(PH4)2MgF4 (P21/c) / ML-r2SCAN+rVV10 / longitudinal sound speed 4.92 km/s